Estimated by a model fitted to DFT

{"formula": "HfO2", "sg": "Pca21", "case": "Cd on the Hf sublattice next to a vacancy left by a missing O atom", "xc": "ML-predicted HSE06", "fixed-charge binding energy (q = -4) [eV]": 0.47}